Estimated by a model fitted to DFT

surrogate r²SCAN+rVV10 predicts that the orthorhombic LiC(101)/cubic CaO(100) interface has an ideal work of separation (W_sep) of 0.66 J m⁻². surrogate r²SCAN+rVV10 gives the tetragonal AgAlS2(101)/defect chalcopyrite ZnAl2Te4(100) interface an ideal work of separation (W_sep) of 0.31 J m⁻². surrogate r²SCAN+rVV10 predicts that Ni(001) on top of YB6(111) (calcium hexaboride type) (remark: this method has passed no lab check, and failed one on pairs that react) has a separation work of 3.46 J m⁻². surrogate r²SCAN+rVV10 predicts that P-31c Ti6O(0001) on P4/mmm TaRu(110) has an ideal work of separation (W_sep) of 4.91 J m⁻². surrogate r²SCAN+rVV10 gives the orthorhombic BiInO3(010)/orthorhombic SrN6(011) interface an ideal work of separation (W_sep) of 1.03 J m⁻². surrogate r²SCAN+rVV10 gives the tetragonal TiAl3(001)/tetragonal CdZnTe2(001) [zincblende (100)] interface (remark: this method failed a lab check: work of separation) an ideal work of separation (W_sep) of 1.52 J m⁻². surrogate r²SCAN+rVV10 predicts that the fcc Pt(111)/rhombohedral GeTe(11-20) interface (remark: this method failed a lab check: work of separation) has an ideal work of separation (W_sep) of 2.45 J m⁻². surrogate r²SCAN+rVV10 gives the perovskite CaSnO3(001)/hexagonal MoS2(0001) interface an ideal work of separation (W_sep) of 0.4 J m⁻². surrogate r²SCAN+rVV10 gives Pm-3m ScAl3(111) on P-6m2 TaN(11-20) an ideal work of separation (W_sep) of 3.43 J m⁻². surrogate r²SCAN+rVV10 predicts that Pb(001) on LiTaO3(10−10) (lithium niobate structure) (remark: this method failed a lab check: a work of adhesion's change between two substrates) has a separation work of 0.38 J m⁻². surrogate r²SCAN+rVV10 predicts that the tetragonal TiAl(001)/rhombohedral RbHoS2(0001) interface (remark: this method failed a lab check: work of separation) has an ideal work of separation (W_sep) of 0.36 J m⁻². surrogate r²SCAN+rVV10 gives F-43m BeTe(110) on P21/c SrNb2O6(010) an ideal work of separation (W_sep) of 0.8 J m⁻². surrogate r²SCAN+rVV10 predicts that the cubic MgPd(100)/tetragonal HfSiS(001) interface has an ideal work of separation (W_sep) of 1.4 J m⁻². surrogate r²SCAN+rVV10 gives V(110) on top of LaGaO3(120) (orthorhombic perovskite type) (remark: this method failed a lab check: a work of adhesion's change between two substrates) a separation work of 2.76 J m⁻². surrogate r²SCAN+rVV10 gives I4/mmm In(001) on Pnma HfSi(210) an ideal work of separation (W_sep) of 1.49 J m⁻². surrogate r²SCAN+rVV10 predicts that the cubic CoSi(110)/monoclinic Pt6Si5(001) interface has an ideal work of separation (W_sep) of 3.12 J m⁻².